Ba2Ca4ZnCdS8 (P21/c) / ML-r2SCAN / r2SCAN-BTE orientationally averaged lattice thermal conductivity at 300 K in the isotopically pure limit 1.4 W/m·K